Approximate values: calculated results with some random noise added.

The approximate HSE06 + spin-orbit coupling functional places the E_seg (bulk → site) for substitutional B on Si site 1 (1 Ti and 4 Si neighbors) in layer 1 of the a-Ti0.50Si0.50/Si interface (sample 10) at -0.9 eV.
If approximate r2SCAN (Ansatz, unrelaxed) is used for the As-doped a-Ti0.33Si0.67/Si contact (sample 4, dopant on Si site 1 in plane 3, with 4 Si neighbors), the resulting E_seg (bulk → site) is -0.55 eV.
The E_seg (bulk → site) obtained with approximate r2SCAN (VASP, relaxed, k points: 4) for the B-doped a-Co0.50Si0.50/Si contact (sample 3, dopant on Si site 1 in plane 4, with 4 Si neighbors) is -0.3 eV.
Question: For substitutional Sb on Si site 2 (2 Ti and 2 Si neighbors) in layer 1 of the a-Ti0.50Si0.50/Si interface (sample 10), what is the E_seg (bulk → site) in approximate r2SCAN (VASP, relaxed)? Answer: about -1.4 eV.
Approximate r2SCAN (Ansatz, on VASP's structure) | the As-doped a-Co0.50Si0.50/Si contact (sample 2, dopant on Si site 2 in plane 4, with 4 Si neighbors) | E_seg (bulk → site) | about -0.7 eV
The predicted E_seg (bulk → site) for the amorphous Ti0.62(Si,Ge)0.38 contact to Si0.5Ge0.5 with Ge replaced by P in the film (sample 1, site 9, neighbours: 9 Ti), using approximate HSE06 (VASP, unrelaxed, k points: 2), is about -1.75 eV.
With the approximate r2SCAN (Ansatz, on VASP's structure) functional, the E_seg (bulk → site) for the B-doped a-Ti0.50Si0.50/Si contact (sample 10, dopant on Si site 2 in plane 4, with 4 Si neighbors) works out to about -0.4 eV.
Here the E_seg (bulk → site) for Ga for Si in plane 5 (site 3, with 4 Si as neighbours) at a contact of amorphous Ti0.50Si0.50 on Si, sample 8 is given by approximate HSE06 + spin-orbit coupling as -0.3 eV.
Property: E_seg (bulk → site); system: the Al-doped a-Mo0.33Si0.67/Si contact (sample 1, dopant on Si site 1 in plane 4, with 4 Si neighbors); approximate r2SCAN (VASP, relaxed) value: about -0.53 eV.
Approximate HSE06 + spin-orbit coupling predicts the E_seg (bulk → site) for substitutional In on Si site 1 (3 Ti and 3 Si neighbors) in layer 1 of the a-Ti0.50Si0.50/Si interface (sample 7) to be about -1.37 eV.
